# Learned estimates of DFT results for materials that may not exist

[ML-r²SCAN with HSE06's shift] As₀.₆₈Te₀.₂₈Si₀.₀₄ glass (remark: a learned potential made the glass; this method failed a lab check): estimated Tauc gap = 0.72 eV
[ML-r²SCAN with HSE06's shift] Se₀.₇S₀.₁₆Ge₀.₁₄ glass (remark: a learned potential made the glass; this method failed a lab check): estimated Tauc gap = 1.76 eV